| crystal | symmetry | functional | ZPVE [meV/atom] |
|---|---|---|---|
| In<sub>2</sub>S<sub>5</sub> | C2/c, No. 15 | ML-DFT (r2SCAN) | 37.2 |
| Li<sub>4</sub>ThBi<sub>2</sub>Te | P2<sub>1</sub>/c, No. 14 | ML-r2SCAN+rVV10 | 32.3 |
| Rb<sub>5</sub>SnO<sub>4</sub>(OH) | C2/m, No. 12 | ML-DFT (r2SCAN) | 60.3 |
| Be<sub>2</sub>SiSe<sub>4</sub> | Fddd, No. 70 | ML-DFT (r2SCAN) | 49.4 |
| KAl<sub>7</sub>Si<sub>2</sub>F<sub>30</sub> | R-3m, No. 166 | ML-DFT (r2SCAN) | 72.5 |
| LiMnScF<sub>6</sub> | P-31c, No. 163 | ML-r2SCAN+U | 52.7 |
| SrRh<sub>2</sub>Ga<sub>2</sub> | I-43m, No. 217 | ML-DFT (r2SCAN) | 27.3 |
| Mg5Ti13O30 | Pm | ML-DFT (r2SCAN) | 72.5 |